{"compound": "Y dissolved in Co at 750 K", "method": "ML-DFT-r2SCAN", "free energy of segregation to grain boundaries [eV]": -1.49}
{"compound": "TaW7Se16", "space_group": "Imm2, No. 44", "method": "ML-DFT-HSE06", "estimated band gap [eV]": 0.00}
{"compound": "Pd16BeCa7", "space_group": "P4/mmm, No. 123", "method": "ML-DFT-r2SCAN", "shear modulus [GPa]": 33.8}
{"compound": "Sr2Pt4GeBi3", "space_group": "P-4m2, No. 115", "method": "ML-DFT-r2SCAN", "estimated band gap [eV]": 0.00}
{"compound": "K2NpPu2S6", "space_group": "C2/m, No. 12", "method": "ML-r2SCAN+rVV10", "hole mass [m_e]": 8.6}
{"compound": "SrMg2As2", "space_group": "P-3m1, No. 164", "system": "strontium-on-magnesium antisite", "method": "ML-r2SCAN with HSE06 band edges", "remark": "further charges may be stable", "transition level above valence band (+1/0) [eV]": 0.01}
{"compound": "Re2Bi2Se4S3", "space_group": "P-1", "system": "Cl on S's site", "method": "ML-DFT-HSE06", "remark": "further charges may be stable", "transition level above valence band (+1/0) [eV]": 1.04}
{"compound": "SrSb2F12", "space_group": "C2", "method": "ML-r2SCAN and r2SCAN+rVV10", "electronic permittivity": 2.05}
{"compound": "junction between NaTaxSb1−xO3 (x = 0.5) and LaAlxY1−xO3 (x = 0.75), (001) orientation, at the in-plane lattice constant of GdScO3", "method": "an ML model of a dielectric-dependent hybrid + spin-orbit coupling", "remark": "this method failed a lab check", "electron barrier from the first layer into the second [eV]": 1.68}
{"compound": "PrPt4Tc", "space_group": "P6/mmm, No. 191", "system": "(0001) face", "method": "ML-RPBE", "adsorption energy of H by RPBE [eV]": -0.57}
{"compound": "Rh(111) on Na2O(111) (antifluorite structure)", "method": "ML-r2SCAN+rVV10 with HSE06 band edges", "electron barrier [eV]": 2.58}
{"compound": "Ba2CaSb2", "space_group": "P21/c", "system": "(010) surface", "method": "an ML model of the study of adsorption in HSE06+D4 (starting from r2SCAN's structures)", "adsorption energy of O by HSE06+D4 [eV]": -0.41}
{"compound": "K2Cu2ThTe4", "space_group": "C2/m", "method": "ML-DFT-r2SCAN", "electronic permittivity by r2SCAN": 7.31}
{"compound": "MgIn2SnAs4", "space_group": "I-42m, No. 121", "system": "lithium replacing magnesium", "method": "ML-DFT-HSE06", "remark": "further charges may be stable", "transition level above valence band (0/-1) [eV]": 0.01}
{"compound": "Mn2MoF7", "space_group": "C2", "method": "ML-DFT-r2SCAN", "mean electron mass [m_e]": 0.80}
{"compound": "Ga2SbAs", "space_group": "Pmc21, No. 26", "method": "ML-r2SCAN+rVV10", "bulk modulus [GPa]": 63}
{"compound": "Sn(100)/SnO2(100) interface", "method": "ML-r2SCAN+rVV10 with HSE06 band edges", "electron barrier [eV]": -0.66}
{"compound": "Yb5Th5Ti4Ge6O35", "space_group": "R-3m", "system": "(01-12) surface", "method": "ML-DFT-r2SCAN", "work function [eV]": 3.62}
{"compound": "Ca5Ti4O13", "space_group": "Cmc21, No. 36", "method": "ML-DFT-r2SCAN", "hole mass [m_e]": 5.1}
{"compound": "In", "space_group": "I41/amd", "system": "dilute Sn solute", "method": "ML-DFT-r2SCAN", "heat of solution from its element [eV]": 0.38}
{"compound": "junction between BaxCa1−xHfO3 (x = 0.5) and PbZrxHf1−xO3 (x = 0.5), (001) orientation, at the in-plane lattice constant of CaSnO3", "method": "an ML model of a dielectric-dependent hybrid + spin-orbit coupling", "remark": "this method failed a lab check", "electron barrier from the first layer into the second [eV]": -1.65}
{"compound": "Mg3HgTe4", "space_group": "P-43m, No. 215", "system": "nitrogen replacing tellurium", "method": "an ML model of the study of a defect (r2SCAN+rVV10, against HSE06's band edges)", "remark": "further charges may be stable", "defect's formation energy in mid-gap, under the growth that favours it [eV]": 2.71}
{"compound": "Ba4TeS3", "space_group": "P-43m, No. 215", "system": "sulfur-on-tellurium antisite, in the growth regime where the defect forms most readily", "method": "ML-r2SCAN with HSE06 band edges", "remark": "further charges may be stable", "formation energy with Fermi level in mid gap [eV]": 0.00}
{"compound": "Ca2Sn(100) covered by hexagonal La(0001)", "method": "ML-r2SCAN+rVV10 with HSE06 band edges", "remark": "this method failed a lab check", "electron barrier [eV]": 0.08}